# Surrogate-model predictions for possibly hypothetical materials (not first-principles results)

At the ML-r²SCAN+rVV10 level, Sr2HfS4 (P21/m) shows an electron effective mass m* of 0.81 m_e.
At the ML-r2SCAN level, V3TaSnO12 (R3c) (at 300 kelvin) shows a lattice contribution to thermal conductivity in the isotopically pure limit of 1.25 W m⁻¹ K⁻¹.
At the ML-r2SCAN level, the (111) facet of SnAuPd2 (P4/mmm) shows a work function of 4.72 eV.
At the ML-r²SCAN with HSE06's shift level, 47.7HfO2·38.6SiO2·13.6Ta2O5 glass (remark: a learned potential made the glass; this method failed a lab check) shows an estimated Tauc gap energy ET of 5.16 eV.
According to ML-r2SCAN, the (10-10) surface of HfTi2V2SnO4 (P31m) has a surface energy of 1.31 J m-2.
At the ML-r²SCAN+rVV10 level, Pt (111) grown on GaP (111)B, coincidence cell 2 (remark: this method failed a lab check) shows a work of separation W_sep of 3.07 J m-2.
At the ML-r2SCAN level, the (20-1) facet of Ag3Mg2CaS3F3 (Cm) (from the bulk band edges) shows an ionization potential (IP) of 5.40 eV.
At the ML-r2SCAN level, a LaC2/α-Ga2O3 (0001) stack shows an interfacial energy σ of -2.95 J m-2.
According to ML-r²SCAN+rVV10, the β-gallia-type Ga2O3 (100)–CuAu (101) interface (remark: this method failed a lab check) has a work of separation W_sep of 0.74 J m-2.
According to ML-r²SCAN with HSE06 band edges, an YPt2/H-terminated diamond (111) stack (remark: this method failed a lab check) has an electron Schottky barrier of 3.85 eV.
At the ML-r2SCAN level, Si0.66Zn0.34O1.356N0.203 glass (remark: a learned potential made the glass) shows a static relative permittivity εr of 6.68.
At the ML-r2SCAN level, one titanium and one barium atom with their lattice sites swapped in TiLa2BaO6 (Pc) (charge: 0) shows a ΔE for site exchange of a nearby atom pair of 3.46 eV.
According to ML-r²SCAN+U+rVV10, the (100) facet of Ag2Mn2La8AcS12O6 (P4/n) has an ionization potential (IP) of 4.70 eV.
According to ML-r²SCAN+rVV10, Fm-3m Cu(110) on Fm-3m NaI(110) (remark: this method failed a lab check) has a work of separation W_sep of 0.69 J m-2.
At the ML-r2SCAN level, the interface between Hf3Ni and a-SiO2 (remark: a learned potential made the glass; this method failed a lab check) shows an eWF of 3.68 eV.
According to ML-r²SCAN+rVV10, 1L BiOBr in contact with Cd (10-10) has a rigid work of separation of 0.28 J m-2.
At the ML-PBEsol level, the (001) facet of Au2Nb3Ta4 (C2/m) shows a work function of 4.52 eV.
At the ML-r2SCAN level, the (20-21) facet of Ga2V4C3 (P6_3/mmc) shows a work function of 4.20 eV.
According to ML-r²SCAN+rVV10, ordered CuIn0.5Ga0.5Te2 (I-42m) has a mh* of 0.47 m_e.
At the ML-r2SCAN level, AlSiP2Ir2Rh12 (Pc) shows an estimated bandgap of 0.00 eV.
At the ML-HSE06 level, an In substitutional on Mg in AlMg2AgSe4 (I-42m) (remark: further charges may be stable) shows a transition level ε(0/+1) measured from the VBM of 2.54 eV.
At the ML-HSE06 level, GaMg2KS4 (I-42m) shows an electronic dielectric constant of 3.96.
According to ML-r²SCAN+rVV10, amorphous Ba61Si28B11 oxide (remark: a learned potential made the glass) has a modulus of elasticity in tension of 45.6 GPa.
At the ML-r²SCAN+rVV10 level, amorphous P10As54S36 (remark: a learned potential made the glass) shows a modulus of elasticity in tension of 19.9 GPa.